Surrogate-model predictions

PdGa(111) on top of FeAs2(001)
functional: ML-predicted r2SCAN+rVV10
remark: this method failed a lab check: work of separation
ideal work of separation: 2.52 J/m2

P4/mmm CoPt(101) on P4/mmm K2PtCl4(201)
functional: ML-predicted r2SCAN+rVV10
remark: this method failed a lab check: work of separation
ideal work of separation: 0.46 J/m2

Cu3Al(001) on top of Tb2O2Te(101)
functional: ML-predicted r2SCAN+rVV10
remark: this method failed a lab check: work of separation
ideal work of separation: 1.24 J/m2

TiSb2(101) on top of Nb3Si2(100)
functional: ML-predicted r2SCAN+rVV10
ideal work of separation: 2.86 J/m2

Im-3m Cs(100) on Pnma Fe3C(110)
functional: ML-predicted r2SCAN+rVV10
ideal work of separation: 0.63 J/m2

Co2Si(100) on top of CdCN2(01-12)
functional: ML-predicted r2SCAN+rVV10
remark: this method failed a lab check: work of separation
ideal work of separation: 1.92 J/m2

Ba5Ta4O15(0001) on top of ilmenite-type CaSnO3(0001)
functional: ML-predicted r2SCAN+rVV10
ideal work of separation: 1.91 J/m2

Pm-3m YbHg(110) on Pm-3m Ni3Si(100)
functional: ML-predicted r2SCAN+rVV10
ideal work of separation: 3.27 J/m2

HfRu(110) on top of TiO2(110) (P4_2/mnm)
functional: ML-predicted r2SCAN+rVV10
remark: this method failed a lab check: work of separation
ideal work of separation: 2.7 J/m2

Pnma Ca2Si(001) on P4mm PbTiO3(100)
functional: ML-predicted r2SCAN+rVV10
ideal work of separation: 2.05 J/m2

NbRh3(111) on top of Cu3Au(111)
functional: ML-predicted r2SCAN+rVV10
ideal work of separation: 4.17 J/m2

NbAu2(11-20) on top of Ni2Ge(100)
functional: ML-predicted r2SCAN+rVV10
ideal work of separation: 3.05 J/m2

Au(111) on top of SrMg(111)
functional: ML-predicted r2SCAN+rVV10
ideal work of separation: 2.52 J/m2

Cs(110) on top of GeSb2Te4(0001)
functional: ML-predicted r2SCAN+rVV10
remark: this method failed a lab check: work of separation
ideal work of separation: 0.7 J/m2

LaTaO4(100) on top of CaZrO3(001)
functional: ML-predicted r2SCAN+rVV10
ideal work of separation: 1.53 J/m2

Ga(010)/RuB2(110) (ruthenium diboride structure) interface
functional: ML-predicted r2SCAN+rVV10
remark: this method has passed no lab check, and failed one on pairs that react
ideal work of separation: 2.44 J/m2

P4/mmm TiAl(101) on P-4m2 AlGaAs2(100) [zincblende (110)]
functional: ML-predicted r2SCAN+rVV10
remark: this method failed a lab check: work of separation
ideal work of separation: 1.93 J/m2

P63/mmc Hf(10-10) on I41/amd HfSiO4(110)
functional: ML-predicted r2SCAN+rVV10
remark: this method failed a lab check: work of separation
ideal work of separation: 1.97 J/m2

Nb4AlC3(0001) on top of Tb(0001)
functional: ML-predicted r2SCAN+rVV10
ideal work of separation: 3.16 J/m2

Ni3P(100) on top of TaNi2(001)
functional: ML-predicted r2SCAN+rVV10
ideal work of separation: 4.55 J/m2

Fm-3m Al(111) on Pnma GeS(100)
functional: ML-predicted r2SCAN+rVV10
remark: this method failed a lab check: work of separation
ideal work of separation: 0.56 J/m2

AgCuS(001) on top of ε-GaSe(0001)
functional: ML-predicted r2SCAN+rVV10
ideal work of separation: 0.24 J/m2

AlB2(10-12) on top of bcc W(110)
functional: ML-predicted r2SCAN+rVV10
ideal work of separation: 4.08 J/m2

Nb2O5(100) on top of Rb2PtS2(011)
functional: ML-predicted r2SCAN+rVV10
ideal work of separation: 0.56 J/m2

Si(110) on top of AlTaO4(010)
functional: ML-predicted r2SCAN+rVV10
ideal work of separation: 1.06 J/m2

Pm-3m Ni3Ge(110) on Fd-3m ZnRh2O4(110)
functional: ML-predicted r2SCAN+rVV10
remark: this method failed a lab check: work of separation
ideal work of separation: 3.19 J/m2

Ir3Ge7(110) on top of TbHg(110)
functional: ML-predicted r2SCAN+rVV10
ideal work of separation: 2.61 J/m2

P4/mbm Nb3Si2(110) on P4/mbm Mo3B2(100)
functional: ML-predicted r2SCAN+rVV10
ideal work of separation: 4.99 J/m2

Pm-3m TmTl(100) on R-3m Bi2Te3(0001)
functional: ML-predicted r2SCAN+rVV10
remark: this method failed a lab check: work of separation
ideal work of separation: 2.15 J/m2

YNi2(110) on top of trigonal GeO2(10-11)
functional: ML-predicted r2SCAN+rVV10
remark: this method failed a lab check: work of separation
ideal work of separation: 3.43 J/m2

Pm-3m Pd3Sn(100) on Pm-3m NdHg(100)
functional: ML-predicted r2SCAN+rVV10
ideal work of separation: 3.95 J/m2

I-4 Ni3P(101) on P-3m1 Sb2Te(0001)
functional: ML-predicted r2SCAN+rVV10
ideal work of separation: 1.54 J/m2